Estimates, from a fitted model

Columns: ML-estimated fundamental gap [eV]; ML-estimated modulus of elasticity [gigapascals]
Te₂P₂S₅ | 1.9 21.5
Hg₃K₂Se₄ | 1.9 29.6
K₃Ag₉P₄S₁₆ | 2.7 34.7
Ga1.02Ir0.98O3 | 2.2 235
Mo₂Fe₄ZrSe₄O₂₀ | 2.3 70
BaAl2SiO3N2 | 5.0 167
ZnCl₂O₆ | 6.9 32.7
SnNi₂FeSe₄ | 0.62 75